# Properties predicted by machine learning for materials that may not exist

At the ML-r2SCAN with hybrid band edges, after melting in r2SCAN level, the a-La₂Sr₂O₅/GaAs interface (remark: this method failed a lab check) shows an electron barrier of 1.50 eV.
According to ML-r²SCAN, monoclinic Sc₂SiO₅ (scandium oxyorthosilicate) (No. 15) (remark: without LO-TO splitting) has a top optical phonon of 1011 cm-1.
According to ML-r2SCAN+rVV10, monoclinic RbCs₂BAs₂ (No. 12) (remark: without LO-TO splitting) has a top optical phonon of 1031 cm-1.
According to ML-r2SCAN+rVV10, a-Si₀.₄₂Ti₀.₃₅Mg₀.₂₃O₁.₇₇ (remark: a learned potential made the glass) has a formation energy of -3.08 eV/atom.
At the ML-r2SCAN+rVV10 level, the Bi–Cs antisite pair in trigonal Cs₃Bi₂Br₉ (cesium bismuth bromide) (No. 164) (charge: 0) shows an energy to exchange two nearby atoms of 2.71 eV.
At the ML-RPBE level, the (0001) face of rhombohedral ScYCa₁₀N₁₂ (No. 155) shows an adsorption energy of N by RPBE of 0.36 eV.
According to ML-r2SCAN+rVV10, amorphous Al54Ge21Ni13Si12 oxide (remark: a learned potential made the glass) has a formation energy of -2.68 eV/atom.
At the ML-r2SCAN+rVV10 with HSE06 band edges level, In(101) on PbF₂(110) shows an electron barrier of 1.96 eV.
At the ML-r2SCAN+rVV10 level, trigonal Hf₅Rb₂Cs₂O₁₂ (No. 147) shows a hole mass of 4.9 m_e.
According to ML-r²SCAN, Si(001) covered by Nb₃Pt, with Ge segregation has an interface energy of 0.57 J/m².
According to ML-r²SCAN, triclinic U₂Cs₂As₃P₃O₂₂ (No. 2) has a mean electron mass of 46 m_e.
At the ML-r2SCAN+rVV10 level, monoclinic C₅H₅GeF₂O₄ (No. 15) shows a mean electron mass of 5.5 m_e.
According to ML-r2SCAN, quasi-harmonic to first order, rhombohedral W₁₈Ni₅Ga₄C₂ (No. 166) has a mean linear thermal expansion at 300 K by r2SCAN of 6.2 10⁻⁶/K.
According to ML-r²SCAN, a-Si₀.₉₁Al₀.₀₉O₁.₉₅₅ (remark: a learned potential made the glass) has a formation energy of -2.92 eV/atom.
According to ML-r²SCAN, the (11-1) face of monoclinic Pd₃Rh₅ (No. 12) has a surface energy of 2.10 J/m2.
According to ML-r2SCAN+rVV10 with HSE06 band edges, single-layer InSe on a Sb(0001) electrode (remark: this method failed a lab check) has an electron barrier of 0.39 eV.
According to ML-r²SCAN, Se-doped Mo at 650 K has a free energy of segregation to grain boundaries of -1.46 eV.
At the ML-r²SCAN level, crystalline MgMo deposited on a-HfSiO₄ (remark: a learned potential made the glass) shows a unrelaxed work of separation of 1.89 J/m².
According to ML-r2SCAN+rVV10 with HSE06 band edges, the Sᵢ defect in monoclinic Be₃Se₂S (No. 9) (remark: further charges may be stable) has a transition level above valence band (+1/0) of 0.52 eV.
At the ML-r2SCAN with HSE06 band edges level, Ge(110) covered by Au₅Sn (remark: this method failed a lab check) shows an electron barrier of 0.69 eV.
At the ML-r2SCAN+rVV10 with HSE06 band edges level, a HfH₂(101) contact on BaMg₂As₂(0001) (remark: this method failed a lab check) shows an electron barrier of 0.24 eV.
At the ML-r2SCAN+rVV10 with HSE06 band edges level, monolayer MoTe2 on NbN(100) (remark: this method failed a lab check) shows an electron barrier of 0.32 eV.
At the ML-r²SCAN level, Rh₃Ir deposited on a-HfO₂ (remark: a learned potential made the glass) shows a unrelaxed work of separation of 1.74 J/m².
According to ML-r2SCAN+rVV10 with HSE06 band edges, CuPd(110) on LaScO₃(001) has an electron barrier of 2.93 eV.